Machine-learning estimates, not calculations

{"formula": "cubic V3Si(110)/palmierite-type Sr3V2O8(01-12) junction", "xc": "ML-r²SCAN+rVV10", "remark": "this method failed a lab check: work of separation", "work of separation [J/m²]": 1.81}
{"formula": "tetragonal Nb5Se4(110)/cubic YZn(100) junction", "xc": "ML-r²SCAN+rVV10", "work of separation [J/m²]": 2.03}
{"formula": "hexagonal MgB2(10-11)/orthorhombic Ru2Si(010) junction", "xc": "ML-r²SCAN+rVV10", "work of separation [J/m²]": 3.55}
{"formula": "tetragonal TaP(103)/tetragonal CuGaS2(110) junction", "xc": "ML-r²SCAN+rVV10", "remark": "this method failed a lab check: work of separation", "work of separation [J/m²]": 0.7}
{"formula": "orthorhombic Cr3C2(001)/hexagonal NbB2(0001) junction", "xc": "ML-r²SCAN+rVV10", "work of separation [J/m²]": 5.42}
{"formula": "tetragonal HfH2(101)/face-centered cubic Ag(111) junction", "xc": "ML-r²SCAN+rVV10", "work of separation [J/m²]": 1.92}
{"formula": "hexagonal PtSn(10-10)/tetragonal SrNb4O6(001) junction", "xc": "ML-r²SCAN+rVV10", "work of separation [J/m²]": 1.38}
{"formula": "fcc Pt(111)/hcp Os(10-10) junction", "xc": "ML-r²SCAN+rVV10", "work of separation [J/m²]": 5.17}
{"formula": "rhombohedral Pd20Te7(01-12)/bcc Nb(110) junction", "xc": "ML-r²SCAN+rVV10", "work of separation [J/m²]": 3.71}
{"formula": "orthorhombic ZrSi(010)/tetragonal NbPd3(001) junction", "xc": "ML-r²SCAN+rVV10", "work of separation [J/m²]": 4.93}
{"formula": "orthorhombic VB(111)/hexagonal Ho(10-10) junction", "xc": "ML-r²SCAN+rVV10", "work of separation [J/m²]": 3.43}
{"formula": "hexagonal La10Si8O3(10-10)/hexagonal Hf(0001) junction", "xc": "ML-r²SCAN+rVV10", "work of separation [J/m²]": 2.69}
{"formula": "Cmcm BaPd(010) on P6/mmm ZrB2(11-20)", "xc": "ML-r²SCAN+rVV10", "work of separation [J/m²]": 1.78}
{"formula": "tetragonal TiAlN2(001) [rock salt (100)]/cubic PdCu3(110) junction", "xc": "ML-r²SCAN+rVV10", "work of separation [J/m²]": 2.63}
{"formula": "monoclinic Gd3BiO3(001)/rhombohedral YOF(01-12) junction", "xc": "ML-r²SCAN+rVV10", "work of separation [J/m²]": 1}
{"formula": "Fm-3m Au(110) on Pm-3m HoTl(110)", "xc": "ML-r²SCAN+rVV10", "work of separation [J/m²]": 2.85}
{"formula": "Imma BaAg2(011) on Pnma Nb2C(201)", "xc": "ML-r²SCAN+rVV10", "work of separation [J/m²]": 1.91}
{"formula": "orthorhombic NiSi(001)/orthorhombic BaBr2(001) junction", "xc": "ML-r²SCAN+rVV10", "remark": "this method failed a lab check: work of separation", "work of separation [J/m²]": 0.53}
{"formula": "P4/mmm TiAl(001) on P63/mmc Ti3Al(0001)", "xc": "ML-r²SCAN+rVV10", "work of separation [J/m²]": 4.27}
{"formula": "cubic AlP(111)A/cubic GaAs(111)A junction", "xc": "ML-r²SCAN+rVV10", "work of separation [J/m²]": 1.65}
{"formula": "L12 NbRh3(100)/tetragonal WB(001) junction", "xc": "ML-r²SCAN+rVV10", "work of separation [J/m²]": 5.29}
{"formula": "ZrSi2-type HfGe2(010)/marcasite-type CuSe2(010) junction", "xc": "ML-r²SCAN+rVV10", "work of separation [J/m²]": 2.03}
{"formula": "P-3m1 HfSe2(0001) on I41/a CaMoO4(112)", "xc": "ML-r²SCAN+rVV10", "work of separation [J/m²]": 0.25}
{"formula": "perovskite YScO3(100)/orthorhombic YF3(010) junction", "xc": "ML-r²SCAN+rVV10", "work of separation [J/m²]": 1.44}
{"formula": "P2/c GdTaO4(001) on Fm-3m CaO(100)", "xc": "ML-r²SCAN+rVV10", "work of separation [J/m²]": 1.01}
{"formula": "α-W(110)/MAX-phase Ti2AlN(0001) junction", "xc": "ML-r²SCAN+rVV10", "work of separation [J/m²]": 6.09}
{"formula": "cubic YH2(110)/monoclinic Ni3Sn4(001) junction", "xc": "ML-r²SCAN+rVV10", "work of separation [J/m²]": 1.78}
{"formula": "orthorhombic IrGe(001)/rhombohedral Ti5Al2C3(0001) junction", "xc": "ML-r²SCAN+rVV10", "work of separation [J/m²]": 4.3}
{"formula": "bcc V(110)/tetragonal BaMoO4(112) junction", "xc": "ML-r²SCAN+rVV10", "remark": "this method failed a lab check: work of separation", "work of separation [J/m²]": 2.23}